Crystal  Symmetry  System  Method  Remark  Result
Li3In3Si3TeS14  P1  temperature: 300  ML-r2SCAN+rVV10  -  mean κ<sub>lat</sub> at 300 K with no phonon–isotope scattering (r2SCAN phonon BTE) 1.2 W m-1 K-1
KNaH2  Fm-3m  (100) surface, from the bulk band edges  ML-HSE06 hybrid DFT  -  ionization potential (IP) 4.4 eV
Hg2SiBi4  R-3m  -  ML-r2SCAN+rVV10  -  formation energy from the elements 0.2 eV/atom
Rb<sub>3</sub>U<sub>3</sub>Ta<sub>2</sub>NbS<sub>18</sub>  #149  N<sub>S</sub>  ML-r2SCAN+rVV10 with HSE06 band edges  further charges may be stable  (0/-) acceptor level above the valence band 0.6 eV
Cd<sub>2</sub>SeTe(001) with a ScPd<sub>3</sub> overlayer  -  -  ML-r2SCAN with HSE06 band edges  this method failed a lab check  φ<sub>Bn</sub> -0.1 eV
CsPbF<sub>3</sub>(110)/BaSnO<sub>3</sub>(100) heterointerface  -  -  ML-r2SCAN+rVV10 with HSE06 band edges  -  valence band offset of CsPbF<sub>3</sub> with respect to BaSnO<sub>3</sub> 1.8 eV
TbO_x-inserted amorphous SiO<sub>2</sub>/HfO<sub>2</sub> at a cation dose of 10.9×10¹⁴ cm⁻²  -  -  ML-r2SCAN meta-GGA  a learned potential made the glass; this method failed a lab check; the HfO2 is largely crystalline  V<sub>th</sub> shift -0.41 V
monolayer Sb2Te3 on TiN(100)  -  -  ML-r2SCAN+rVV10 with HSE06 band edges  this method failed a lab check  φ<sub>Bn</sub> -0.5 eV
CsCl-type BaSe (211)  -  -  ML-r2SCAN meta-GGA  -  ionization potential (IP) 4.1 eV
amorphous Si71La21Hf8 oxide  -  -  ML-r2SCAN with HSE06's shift  a learned potential made the glass; this method failed a lab check  predicted optical band gap (Tauc) 6.5 eV
Sr<sub>3</sub>YIrO<sub>6</sub>  #167  -  ML-r2SCAN meta-GGA  -  static k value 13
Mg7Cd16As8VSe32  P1  -  ML-r2SCAN+rVV10  -  formation energy from the elements -0.7 eV/atom